Neural-network predictions for materials that may not exist (not calculations)

compound  functional  remark  hole barrier [eV]
Fm-3m NbN(100) on P63mc AlN(10-10), fit 2  ML-r2SCAN+rVV10 with HSE06 band edges  this method failed a lab check  2.99